Q: What does ML-r²SCAN shifted to the HSE06 gap give for MoGaInO6 (space group P-31c)?
A: The efficiency of an ideal solar cell 0.5 μm thick by direct absorption is 1.9 %.

Q: What does ML-r²SCAN shifted to the HSE06 gap give for GaMg3Na5S7 (space group R3m)?
A: The efficiency of an ideal solar cell 0.5 μm thick by direct absorption is 3.7 %.

Q: What does ML-r²SCAN+rVV10 shifted to the HSE06 gap give for C12H6Hf2O4Pb (space group Pmn21)?
A: The efficiency of an ideal solar cell 0.5 μm thick by direct absorption is 0.5 %.

Task: estimate the ML-r²SCAN+rVV10 shifted to the HSE06 gap result for MgCd2BeSe4 (space group I-4).
Answer: efficiency of an ideal solar cell 0.5 μm thick by direct absorption 11.9 %

Q: What does ML-r²SCAN+U shifted to the HSE06 gap give for NiK3F6 (space group I4/m)?
A: The efficiency of an ideal solar cell 0.5 μm thick by direct absorption is 0.4 %.

Task: estimate the ML-r²SCAN+rVV10 shifted to the HSE06 gap result for C14Na17NO3 (space group Cc).
Answer: efficiency of an ideal solar cell 0.5 μm thick by direct absorption 6.8 %

Task: estimate the ML-r²SCAN+rVV10 shifted to the HSE06 gap result for AuCs2Br7 (space group I4/mmm).
Answer: efficiency of an ideal solar cell 0.5 μm thick by direct absorption 23.1 %

Q: What does ML-r²SCAN shifted to the HSE06 gap give for CuP2 (space group P21/c)?
A: The efficiency of an ideal solar cell 0.5 μm thick by direct absorption is 21.3 %.

Q: What does ML-r²SCAN+rVV10 shifted to the HSE06 gap give for C4K7AgN2O3 (space group C2221)?
A: The efficiency of an ideal solar cell 0.5 μm thick by direct absorption is 2.5 %.

Q: What does ML-r²SCAN shifted to the HSE06 gap+SOC give for Bi2YNa3S6 (space group C2/m)?
A: The efficiency of an ideal solar cell 0.5 μm thick by direct absorption is 12.3 %.

Task: estimate the ML-r²SCAN+rVV10 shifted to the HSE06 gap result for K8H5F3 (space group R-3m).
Answer: efficiency of an ideal solar cell 0.5 μm thick by direct absorption 0.0 %

Q: What does ML-r²SCAN shifted to the HSE06 gap give for Tb2MgS4 (space group P-42m)?
A: The efficiency of an ideal solar cell 0.5 μm thick by direct absorption is 2.4 %.

Q: What does ML-r²SCAN shifted to the HSE06 gap give for Au3Ga4Rb9N8 (space group Pbcm)?
A: The efficiency of an ideal solar cell 0.5 μm thick by direct absorption is 15.1 %.

Q: What does ML-r²SCAN shifted to the HSE06 gap+SOC give for TlSeBr (space group Pnma)?
A: The efficiency of an ideal solar cell 0.5 μm thick by direct absorption is 23.0 %.

Q: What does ML-r²SCAN+rVV10 shifted to the HSE06 gap give for C5H9N2O8La (space group C2221)?
A: The efficiency of an ideal solar cell 0.5 μm thick by direct absorption is 0.0 %.

Task: estimate the ML-r²SCAN shifted to the HSE06 gap result for Zn3Cu3(PO4)4 (space group P21/c).
Answer: efficiency of an ideal solar cell 0.5 μm thick by direct absorption 0.2 %